At the ML-r²SCAN+rVV10 and HSE06 level, zinc polonide in R3c shows a static εr of 13.5.
According to ML-DFT-r2SCAN, Hg3HfSe2F6 in P-3m1 has a static εr of 12.7.